Rough figures, taken from calculations and perturbed at random

Within approximate HSE06, a boron vacancy complexed with a magnesium substitutional on boron (VB–MgB) in hexagonal BN (remark: Mg_B–v_B(0) can rearrange into a lower defect; Mg_B–v_B(0) has rearranged away from the named sites; Mg_B–v_B(-1) has rearranged away from the named sites; Mg_B–v_B can rearrange into a lower defect) is found to have an acceptor level (−/0) above Ev of 1.82 eV.
A fluorine interstitial defect complexed with a sulfur substitutional on oxygen (F(i)–S(O)) in monoclinic HfO2 was studied in approximate HSE06 (remark: S_O–F_i(+6) can rearrange into a lower defect; S_O–F_i(+6) may not be converged; S_O–F_i(+5) can rearrange into a lower defect; the host may rearrange around S_O–F_i(+5); S_O–F_i(+5) may not be converged; S_O–F_i can rearrange into a lower defect), where its transition level (5+/6+) above Ev equals 0.41 eV.